Machine-learning estimates, not calculations

Q: What does ML-estimated DFT-HSE06 give for Cu in an interstitial position next to K in an interstitial position in Ge (remark: shallow levels aren't counted)?
A: The transition level ε(0/+2) measured from the VBM is 0.68 eV.

Task: estimate the ML-predicted DFT-HSE06 result for C on Be's site next to a vacancy of O in wurtzite BeO (P63mc).
Answer: association energy (C_Be′ + V_O^{×} ⇌ (C_Be-V_O)′, positive means attraction) 3.06 eV

Task: estimate the ML-DFT-HSE06 result for Y on a lattice site next to Cl in an interstitial position in Si (remark: shallow levels aren't counted).
Answer: transition level ε(+1/+2) measured from the VBM 0.19 eV

Q: What does surrogate DFT-HSE06 give for Hf-site Mg next to Hf-site P in HfO2 (Pca21)?
A: The association energy (Mg_Hf^{×} + P_Hf^{•} ⇌ (Mg_Hf-P_Hf)^{•}, positive means attraction) is 1.18 eV.

Q: What does ML-DFT-HSE06 give for interstitial Mn diffusion in rhombohedral LaAlO3 (triply positive)?
A: The migration barrier is 1.53 eV.

Q: What does surrogate DFT-HSE06 give for Zn-site Na next to F in an interstitial position in ZnO (remark: shallow levels aren't counted)?
A: The transition level ε(-2/-1) measured from the VBM is 1.3 eV.

Task: estimate the ML-predicted DFT-HSE06 result for Be on W's site next to N on Se's site in 2H-WSe2 (P63/mmc).
Answer: association energy (Be_W′ + N_Se^{×} ⇌ (Be_W-N_Se)′, positive means attraction) 0.16 eV

Task: estimate the surrogate DFT-r2SCAN result for interstitial Br diffusion in rutile GeO2 (singly positive).
Answer: migration barrier 0.64 eV

Q: What does estimated DFT-HSE06 give for Be on Si's site next to O on N's site in β-Si3N4 (P63/m)?
A: The association energy (n-type limit, EF = Ec, positive means attraction) is -1.96 eV.

Q: What does estimated DFT-HSE06 give for In-site Mo next to In-site Sc in bixbyite In2O3 (Ia-3)?
A: The association energy (neutral defects, positive means attraction) is 0.05 eV.

Q: What does estimated DFT-HSE06 give for Ga-site Fe next to Ga-site Re in monoclinic Ga2O3?
A: The association energy (Fe_Ga^{×} + Re_Ga^{•••} ⇌ (Fe_Ga-Re_Ga)^{•••}, positive means attraction) is 0.06 eV.

Q: What does surrogate DFT-HSE06 give for Ga on O's site next to Hf on Si's site in alpha-quartz SiO2 (P3221)?
A: The association energy (n-type limit, EF = Ec, positive means attraction) is 0.29 eV.

Task: estimate the estimated DFT-HSE06 result for Zr-site Li next to Zr-site Re in ordered Hf0.5Zr0.5O2 (Pc) (ordered alloy) (remark: shallow levels aren't counted).
Answer: transition level ε(+2/+3) measured from the VBM 0.67 eV

Task: estimate the ML-estimated DFT-HSE06 result for La-site Ti next to Ni in an interstitial position in hexagonal La2O3 (P-3m1).
Answer: association energy (Ti_La^{•} + Ni_i^{×} ⇌ (Ti_La-Ni_i)^{•}, positive means attraction) 0.71 eV

Q: What does estimated DFT-HSE06 give for an Al monovacancy next to C in an interstitial position in alpha-Al2O3 (remark: shallow levels aren't counted)?
A: The transition level ε(+1/+3) measured from the VBM is 1.3 eV.

Task: estimate the surrogate DFT-HSE06 result for Zr-site Mo next to Zr-site W in baddeleyite (ZrO2).
Answer: association energy (Mo_Zr^{×} + W_Zr^{×} ⇌ (Mo_Zr-W_Zr)^{×}, positive means attraction) 0.13 eV

Task: estimate the estimated DFT-HSE06 result for Be on Y's site next to Se on O's site in cubic Y2O3 (Ia-3) (remark: shallow levels aren't counted).
Answer: transition level ε(-1/+1) measured from the VBM 2.03 eV

Q: What does surrogate DFT-r2SCAN give for interstitial Ba diffusion in MgO (doubly positive)?
A: The migration barrier is 2.7 eV.

Task: estimate the estimated DFT-HSE06 result for Cl on C's site next to Ga on C's site in 4H-SiC (P63mc) (remark: shallow levels aren't counted).
Answer: transition level ε(+2/+3) measured from the VBM 0.08 eV

Task: estimate the ML-DFT-r2SCAN result for migration of the Ba_Sn–V_Sn pair in rutile SnO2 (net charge -6).
Answer: migration barrier 2.91 eV

Q: What does ML-estimated DFT-r2SCAN give for interstitial Si diffusion in tetragonal SrTiO3 (net charge 0)?
A: The migration barrier is 1.28 eV.

Task: estimate the ML-estimated DFT-HSE06 result for Al-site As next to N-site As in AlN.
Answer: association energy (neutral defects, positive means attraction) 1.01 eV

Task: estimate the ML-predicted DFT-HSE06 result for Mg on a lattice site next to Li in an interstitial position in cubic diamond (C).
Answer: association energy (neutral defects, positive means attraction) 5.93 eV

Q: What does surrogate DFT-HSE06 give for Ga-site Y next to Cu in an interstitial position in GaN?
A: The association energy (neutral defects, positive means attraction) is 0.28 eV.